Machine-learning estimates, not calculations

As substituting for Ga and Fe occupying one Ga site on neighbouring sites in wurtzite GaN was studied in ML-HSE06, where its stabilization energy of the pair in As_Ga(0) + Fe_Ga(0) → As_Ga–Fe_Ga(0) equals 0.44 eV.
Within ML-predicted HSE06, N on the O sublattice in the first coordination shell of an empty O lattice site in polar orthorhombic HfO2 is found to have a binding energy (positive if they attract) (N_O(-1) + v_O(+1) → N_O–v_O(0)) of 0.42 eV.
Within estimated HSE06, the Li-on-Al substitution in the first coordination shell of an extra O atom between lattice sites in α-Al2O3 is found to have a binding energy, neutral complex from neutral partners of 2.15 eV.